A fitted model's guesses (not calculations)

Zr₄Se₃ (#220), (110) surface plane by ML-r²SCAN -> surface energy γ 1.2 J m-2
gallium(II) sulfide (GaS) (#58), (010) surface plane by ML-r2SCAN+rVV10 -> surface energy γ 0.7 J m-2
Ge₂H₂S₃ (#114), (112) surface plane by ML-r2SCAN+rVV10 -> surface energy γ 0.2 J m-2
Ba₃Al₂Ge₄ (#12), (113̄) surface plane by ML-r²SCAN -> surface energy γ 0.6 J m-2